ML-r2SCAN+rVV10 gives the (101) surface of Sr3SbP (space group Pnma) an ionization energy of 2.93 eV.

ML-r²SCAN gives Nb2Tl4O11(101) (space group C2) an ionization energy of 6.79 eV.

ML-r²SCAN gives MoAl6O12(001) (space group P21/m) an ionization energy of 7.66 eV.

ML-r2SCAN+rVV10 gives PdZrS3(001) (space group Pnma) an ionization energy of 6.02 eV.

ML-r2SCAN+rVV10 gives Al2Te2S(130) (space group Imm2) an ionization energy of 6.11 eV.

ML-r²SCAN gives AgGeSbO5(111) (space group C2/c) an ionization energy of 6.06 eV.

ML-r²SCAN gives Sr2SiSb2Pb3O12(11-1) (space group C2/c) an ionization energy of 5.24 eV.

ML-r2SCAN+rVV10 gives the (001) surface of C11H9N3O2 (space group P21) an ionization energy of 5.50 eV.

ML-r2SCAN+rVV10 predicts that the (11-1) surface of ScI (space group C2/m) has an ionization energy of 4.07 eV.

ML-r²SCAN gives GeVF6(01-12) (space group R-3) an ionization energy of 5.45 eV.

ML-r²SCAN predicts that C6H14Cl2N8Sn(201) (space group P21/c) has an ionization energy of 6.76 eV.

ML-r²SCAN predicts that the (001) surface of BiLiVS3 (space group P212121) has an ionization energy of 4.67 eV.

ML-r2SCAN+rVV10 predicts that Y2Rb3SbTe6(010) (space group C2/m) has an ionization energy of 4.41 eV.

ML-r²SCAN gives Nb3BiAg3Na9O16(10-14) (space group R3m) an ionization energy of 3.90 eV.

ML-r²SCAN gives the (331) surface of CsNa2P (space group Fm-3m) an ionization energy of 1.91 eV.

ML-r²SCAN gives AlFeO3(11-20) (space group P63cm) an ionization energy of 5.85 eV.

ML-r²SCAN gives the (110) surface of Sr2PrSbO6 (space group P21/c) (remark: 4f levels left out) an ionization energy of 4.85 eV.

ML-r2SCAN+rVV10 predicts that YBaLiTe3(011) (space group Cmcm) has an ionization energy of 5.16 eV.

ML-r²SCAN gives Lu2Ge2O7(211) (space group Fd-3m) an ionization energy of 5.77 eV.

ML-r²SCAN predicts that Bi2Te3O9(110) (space group P21) has an ionization energy of 6.19 eV.

ML-r²SCAN predicts that the (11-1) surface of Sr3ZnMoRhO10 (space group P1) has an ionization energy of 5.37 eV.

ML-r2SCAN+rVV10 predicts that Hg3Al2Sb6Se14(110) (space group Pmc21) has an ionization energy of 5.54 eV.

ML-r²SCAN predicts that SnIn2SrN4(102) (space group I-42m) has an ionization energy of 4.22 eV.

ML-r2SCAN+rVV10 predicts that Bi3NbO7(1-11) (space group P-1) has an ionization energy of 5.51 eV.

ML-r²SCAN gives the (100) surface of RbBa2Ge3O8(OH) (space group P-1) an ionization energy of 6.15 eV.

ML-r2SCAN+U predicts that V2Ti2CrO8(10-3) (space group P21/c) has an ionization energy of 4.85 eV.

ML-r²SCAN gives Y2C3N6(010) (space group C2/m) an ionization energy of 5.47 eV.

ML-r²SCAN predicts that Sn2Bi2Se5(001) (space group P21/m) has an ionization energy of 5.46 eV.

ML-r2SCAN+rVV10 predicts that LiCsSe(001) (space group P4/nmm) has an ionization energy of 2.28 eV.

ML-r2SCAN+rVV10 predicts that the (10-1) surface of KTlAl2Te3 (space group C2/m) has an ionization energy of 4.48 eV.

ML-r2SCAN+D4 gives the (100) surface of Au2MoO6 (space group P21/c) an ionization energy of 7.49 eV.

ML-r2SCAN+rVV10 predicts that Bi2MgCa3I2(13-3) (space group Cc) has an ionization energy of 4.23 eV.